Properties predicted by machine learning for possibly hypothetical materials (not first-principles results):

[ML-r²SCAN] chromium (Cr) in Im-3m, cubic, single tantalum impurity atom: E_sol relative to the pure solute element = 0.64 eV